Estimates for ideal, clean interfaces

Compound	Method	Remark	Work of separation [J/m²]
oP10-CrB4(101)/trigonal BaMg2P2(0001) stack	ML-estimated r2SCAN+rVV10	this method failed a lab check: work of separation	1.36
hexagonal La(0001)/trigonal SnS2(0001) stack	ML-estimated r2SCAN+rVV10	this method failed a lab check: work of separation	2.98
rhombohedral Ni3C(10-14)/CsCl-type NdCd(110) stack	ML-estimated r2SCAN+rVV10	-	3.42
rhombohedral Bi3Se4(0001)/cubic YbHg(111) stack	ML-estimated r2SCAN+rVV10	-	2.36